Neural-network predictions for materials that may not exist

With ML-DFT-r2SCAN, we obtain for Ru₃V₅ (No. 166) a shear modulus of 115 GPa.